Every entry in this file is a machine-learned estimate of what the listed functional would return, not a calculated or measured result. Some random noise has been added.

In this work, the binding energy of the complex (energy cost of separating the pair) for neutral pair from neutral constituents for a Be(In)-Si(O) pair in bixbyite diindium trioxide at the surrogate DFT-HSE06 level is 4.0 eV.
The surrogate DFT-HSE06 data give the binding energy (positive if they attract) (between neutral defects) for the N–Pd complex (N_Sb–Pd_i) in GaSb (gallium antimonide) as about 1.04 eV.
At the surrogate DFT-HSE06 level, the pairing energy (neutral pair from neutral constituents, energy released on pairing) for the (As_{Ca}–Pt_{Ca}) defect complex in cubic CaF2 is about 1.25 eV.
When As on N's site next to Mn on Si's site in beta-Si3N4 (P63/m) is treated with surrogate DFT-HSE06, the binding energy (positive if they attract) (between neutral defects) is about 2.3 eV.
[surrogate DFT-HSE06] The binding energy (positive if bound) for neutral defects for a defect pair of substitutional strontium on the silicon site and substitutional sodium on the silicon site in β-trisilicon tetranitride (No. 176) is 3.8 eV.
Here the pair binding energy for neutral pair from neutral constituents (> 0 is attractive) for Cd_{Zn}-Pd_{i} in wurtzite ZnO (P6_3mc, no. 186) is given by surrogate DFT-HSE06 as 0.8 eV.
The predicted binding energy (positive if they attract) (between neutral defects) for the Bi-H pair (Bi_N–Hᵢ) in h-BN (No. 194), using surrogate DFT-HSE06, is 1.2 eV.
Surrogate DFT-HSE06 puts the association energy (positive if bound) for neutral pair from neutral constituents for a complex of bromine substituting for arsenic and chromium substituting for gallium in GaAs at 0.8 eV.
Within surrogate DFT-HSE06, the pairing energy for neutral defects (energy cost of separating the pair) for the nickel interstitial complexed with a substitutional sulfur impurity at the oxygen site in wurtzite ZnO comes to -0.11 eV.
Note on the Pt–vacancy complex (Pt_Ti–Va_O) in rutile titanium dioxide: binding energy (positive if they attract) (between neutral defects) with surrogate DFT-HSE06 is 2.5 eV.
We report the surrogate DFT-HSE06 binding energy (positive if they attract) (between neutral defects) for the Pt–H complex (Pt_Hf–H_O) in ZrHfO4 (Pc, monoclinic, an ordered alloy) as 1.2 eV.
For the binding energy (positive if they attract) (between neutral defects) of substitutional fluorine on the carbon site neighboring substitutional sulfur on the carbon site (FC–SC) in 3C-SiC, surrogate DFT-HSE06 yields 1.73 eV.
With exchange and correlation described by surrogate DFT-HSE06, the pair binding energy (neutral charge states, negative if unbound) for the Ru adatom paired with the Na adatom at nearest-neighbour distance in MoTe2 monolayer is 1.53 eV.
The predicted association energy (isolated defects minus complex) for neutral defects for Re on In's site next to Y on In's site in bixbyite In2O3 (Ia-3), using surrogate DFT-HSE06, is 0.4 eV.
